Values estimated by a neural network (not first-principles results):

In(101) on LiYF4(112) (scheelite structure) by ML-r2SCAN+rVV10 (remark: this method failed a lab check) => work of separation 0.28 J/m²
film of La(001) on NaTaO₃(010) by ML-r2SCAN+rVV10 (remark: this method failed a lab check) => work of separation 1.34 J/m²
Ir(111) on B-ended HfB2(0001) (aluminium diboride structure) by ML-r2SCAN+rVV10 (remark: this method failed a lab check) => work of separation 4.85 J/m²
film of Rh(111) on Sn-terminated Ti₂SnC(0001) by ML-r2SCAN+rVV10 (remark: this method failed a lab check) => work of separation 3.71 J/m²
film of Ga(010) on NbSi₂(112̄1) by ML-r2SCAN+rVV10 (remark: this method failed a lab check) => work of separation 2.21 J/m²
film of NiAl(110) on α-cristobalite-type SiO₂(111) by ML-r2SCAN+rVV10 (remark: this method failed a lab check) => work of separation 0.66 J/m²
Cu3Au(111) on ZrC(001) (rock salt structure) by ML-r2SCAN+rVV10 (remark: this method failed a lab check) => work of separation 2.30 J/m²
film of Ni(001) on LaB₆(111) by ML-r2SCAN+rVV10 (remark: this method failed a lab check) => work of separation 3.13 J/m²
film of TiAl(101) on Pd₂Si(101̄1) by ML-r2SCAN+rVV10 (remark: this method failed a lab check) => work of separation 3.15 J/m²
film of Y(0001) on KBr(110) by ML-r2SCAN+rVV10 (remark: this method failed a lab check) => work of separation 0.53 J/m²
film of Os(0001) on TaSi₂(0001) by ML-r2SCAN+rVV10 (remark: this method failed a lab check) => work of separation 5.53 J/m²
film of Rh(001) on Li₂O(110) by ML-r2SCAN+rVV10 (remark: this method failed a lab check) => work of separation 1.56 J/m²
film of Rh(001) on BeAl₂O₄(101) by ML-r2SCAN+rVV10 (remark: this method failed a lab check) => work of separation 1.67 J/m²
film of Pt₃Sn(111) on baddeleyite-type HfO₂(111) by ML-r2SCAN+rVV10 (remark: this method failed a lab check) => work of separation 1.00 J/m²
film of Bi(0001) on SrO(001) by ML-r2SCAN+rVV10 (remark: this method failed a lab check) => work of separation 0.36 J/m²
film of Sn(100) on PbF₂(111) by ML-r2SCAN+rVV10 (remark: this method failed a lab check) => work of separation 0.38 J/m²
film of Co(0001) on Al-terminated AlB₂(0001) by ML-r2SCAN+rVV10 (remark: this method failed a lab check) => work of separation 3.80 J/m²
film of Pt(001) on TiSi(110) by ML-r2SCAN+rVV10 (remark: this method failed a lab check) => work of separation 4.71 J/m²
Ir(001) on Ta2C(01−12) (anti-CdI2 structure) by ML-r2SCAN+rVV10 (remark: this method failed a lab check) => work of separation 5.28 J/m²
film of Fe(110) on Re-terminated ReB₂(0001) by ML-r2SCAN+rVV10 (remark: this method failed a lab check) => work of separation 5.27 J/m²
Cd(0001) on V-ended SrVO3(001) (cubic perovskite structure) by ML-r2SCAN+rVV10 (remark: this method failed a lab check) => work of separation 0.74 J/m²
film of Re(0001) on GaPO₄(011̄2) by ML-r2SCAN+rVV10 (remark: this method failed a lab check) => work of separation 1.51 J/m²
film of K(110) on AlF₃(112̄0) by ML-r2SCAN+rVV10 (remark: this method failed a lab check) => work of separation 0.52 J/m²
K(110) on KBr(001) (rock salt structure) by ML-r2SCAN+rVV10 (remark: this method failed a lab check) => work of separation 0.19 J/m²
film of Cu(111) on KTaO₃(110) by ML-r2SCAN+rVV10 (remark: this method failed a lab check) => work of separation 0.80 J/m²
film of Rh(001) on Na₂O(110) by ML-r2SCAN+rVV10 (remark: this method failed a lab check) => work of separation 1.51 J/m²
Ir(111) on NbSi2(0001) (C40 structure) by ML-r2SCAN+rVV10 (remark: this method failed a lab check) => work of separation 5.44 J/m²
film of CuPd(110) on Sc-terminated ScB₂(112̄1) by ML-r2SCAN+rVV10 (remark: this method failed a lab check) => work of separation 3.02 J/m²
film of Cu(111) on YSi(111) by ML-r2SCAN+rVV10 (remark: this method failed a lab check) => work of separation 2.54 J/m²
film of Na(110) on WC-terminated W₂C(110) by ML-r2SCAN+rVV10 (remark: this method failed a lab check) => work of separation 1.61 J/m²
film of Au(001) on CaO(001) by ML-r2SCAN+rVV10 (remark: this method failed a lab check) => work of separation 0.87 J/m²
film of AgMg(110) on TiSi(210) by ML-r2SCAN+rVV10 (remark: this method failed a lab check) => work of separation 1.96 J/m²